Machine-learning estimates for real and hypothetical materials (not simulated directly):

AlN (000-1) covered by NbNi3 by ML-r²SCAN with HSE06 band edges (remark: this method failed a lab check) -> Schottky barrier Φn 2.55 eV
Si (110) covered by CoAl by ML-r²SCAN with HSE06 band edges (remark: this method failed a lab check) -> Schottky barrier Φn 0.49 eV